Rough figures, taken from calculations and perturbed at random.

For the C-C pair (C(Al)–C(Al)) in alpha-Al2O3 (R-3c), we find the approximate HSE06 pairing energy ((C(Al)-C(Al))[+2] from C(Al)[+1] + C(Al)[+1], isolated defects minus complex) to be 1.47 eV.
The short answer is that the approximate HSE06 (Ansatz, unrelaxed) shift in the Schottky barrier for electrons for P for Ge in the film (site 3, with 4 Ti and 2 Si as neighbours) at a contact of amorphous Ti0.33(Si,Ge)0.67 on Si0.5Ge0.5, sample 3 is -0.14 eV.
The predicted φBp for the interface between Hf3Sn and HfO2 (remark: a learned potential made the glass; doubtful), using approximate r2SCAN with HSE06 band edges, is about 4.2 eV.
The approximate r2SCAN value of the segregation energy from bulk GaAs for interstitial H at the In0.5Ga0.5P/GaAs(001) interface (incorporated dose: 1.56x10^14 at/cm2) is about -0.2 eV.
Note on Sc in place of Ga or In at the interface of In0.5Ga0.5As on InP(001) (1.43×10¹⁴ per cm²): dopant energy in bulk In0.5Ga0.5As relative to bulk InP with approximate HSE06 is 0.2 eV.
We report the approximate r2SCAN upper-bound estimate of the three-dimensional migration energy barrier for vacancy-assisted diffusion of substitutional Mg on Al sites in corundum Al2O3 (q=-4) (remark: 1 of the search's elastic bands or relaxations gave no result, which could hide a lower path; The guest and the vacancy have formal charges of one sign, so they may repel, and be kept together only by the definition) as 2.11 eV.
For reference, the approximate HSE06 migration energy along [1 0 0] for P(i) diffusion in polar orthorhombic HfO2 (q=-1) is 0.80 eV.
